# Approximate values from a learned model for real and hypothetical materials (not first-principles results)

1. AcHg₂PbCl₂O₃ (C2/c, #15): ML-r2SCAN+rVV10 r2SCAN-BTE orientationally averaged lattice thermal conductivity at 300 K in the isotopically pure limit 1.1 W/m·K
2. LuInO₃ (Ibca, #73), temperature: 300: ML-r²SCAN r2SCAN-BTE orientationally averaged lattice thermal conductivity at 300 K in the isotopically pure limit 10 W/m·K
3. CsRb₂VSe₄ (Pnma, #62), temperature: 300: ML-r2SCAN+rVV10 r2SCAN-BTE orientationally averaged lattice thermal conductivity at 300 K in the isotopically pure limit 0.28 W/m·K
4. LaTaSeN₂ (C2/c, #15), temp. 300 K: ML-r²SCAN isotopically pure lattice thermal conductivity 5 W/m·K